Pt₂Se₃ (space group #187) by ML-r2SCAN → absorption of a small sphere in water (700 to 1350 nm) 5.00 μm²/μm³
AgAl₄Pt₃Sc₂ (space group #115) by ML-r2SCAN → absorption of a small sphere in water (700 to 1350 nm) 4.95 μm²/μm³
Au₃Ca₂Ga₄Yb (space group #71) by ML-r2SCAN → absorption of a small sphere in water (700 to 1350 nm) 4.90 μm²/μm³
Eu₃Fe₅MnNi₃O₁₇ (space group #5) by ML-r2SCAN+U → absorption of a small sphere in water (700 to 1350 nm) 1.94 μm²/μm³
MgNi₆RhSbZn₆ (space group #146) by ML-r2SCAN → absorption of a small sphere in water (700 to 1350 nm) 5.59 μm²/μm³
CrLa₄Te₅ (space group #139) by ML-r2SCAN+rVV10 → absorption of a small sphere in water (700 to 1350 nm) 12.3 μm²/μm³
Pt₃SiY₂ (space group #4) by ML-r2SCAN → absorption of a small sphere in water (700 to 1350 nm) 5.37 μm²/μm³
AlC₅Fe₆ (space group #10) by ML-r2SCAN → absorption of a small sphere in water (700 to 1350 nm) 4.49 μm²/μm³
AuInLaPt (space group #216) by ML-r2SCAN → absorption of a small sphere in water (700 to 1350 nm) 3.53 μm²/μm³
Hf3OSbN (space group P-3m1) by ML-r2SCAN → absorption of a small sphere in water (700 to 1350 nm) 4.04 μm²/μm³
GaIrMg₂Sr (space group #123) by ML-r2SCAN → absorption of a small sphere in water (700 to 1350 nm) 7.22 μm²/μm³
Cu₂Mg₃Si₂ (space group #57) by ML-r2SCAN → absorption of a small sphere in water (700 to 1350 nm) 4.64 μm²/μm³
MgPd₃Pt₂ (space group #123) by ML-r2SCAN → absorption of a small sphere in water (700 to 1350 nm) 3.21 μm²/μm³
Ag₃Mo₂O₈ (space group #64) by ML-r2SCAN → absorption of a small sphere in water (700 to 1350 nm) 3.88 μm²/μm³
Cr₂Mo₃V₇ (space group #139) by ML-r2SCAN → absorption of a small sphere in water (700 to 1350 nm) 4.08 μm²/μm³
Au₇Mn₅Pd₉SnSr (space group #119) by ML-r2SCAN → absorption of a small sphere in water (700 to 1350 nm) 5.38 μm²/μm³
Ba₂CuIr₂ (space group #147) by ML-r2SCAN → absorption of a small sphere in water (700 to 1350 nm) 5.57 μm²/μm³
In₈PtRh₃Y₆Zr₂ (space group #63) by ML-r2SCAN → absorption of a small sphere in water (700 to 1350 nm) 5.12 μm²/μm³
IrOSr (space group #131) by ML-r2SCAN → absorption of a small sphere in water (700 to 1350 nm) 4.94 μm²/μm³
CuIrNbZn (space group #216) by ML-r2SCAN → absorption of a small sphere in water (700 to 1350 nm) 3.35 μm²/μm³
AgMg₄Rh₃ (space group #123) by ML-r2SCAN → absorption of a small sphere in water (700 to 1350 nm) 5.17 μm²/μm³
BiMg₃Rh₃ (space group #166) by ML-r2SCAN → absorption of a small sphere in water (700 to 1350 nm) 4.98 μm²/μm³
Ga₇Hf₃Ir₂ (space group #166) by ML-r2SCAN → absorption of a small sphere in water (700 to 1350 nm) 4.45 μm²/μm³
MnRuRhZn (space group F-43m) by ML-r2SCAN → absorption of a small sphere in water (700 to 1350 nm) 3.68 μm²/μm³